These calculated values have been blurred a little, so none is exact

compound  system  theory  binding energy (positive if they attract) (Fermi level at mid-gap) [eV]
monoclinic hafnium oxide  Sc_Hf-H_i  approximate HSE06  0.3